Properties predicted by machine learning (not simulated directly)

We ran ML-hybrid DFT (HSE06) on Ca5Ge2N6 (11-1) (space group #12) (from the bulk band edges) and found that its E_vac − E_VBM is 3.6 eV.
When V4Mg2SbTe3 (space group #63) is calculated with ML-DFT (PBEsol), the rigidity modulus is 30 GPa.